Predictions of a model fitted to DFT for real and hypothetical materials (not first-principles results).

According to ML-r2SCAN+rVV10, AsSSb₂Y₄ (space group P2/m) has an elastic constant (C11) of 139 GPa.
According to ML-r2SCAN+rVV10, Ba₂CaAl₂P₄ (barium calcium aluminum phosphide) (space group C2/m) has an elastic constant (C11) of 97 GPa.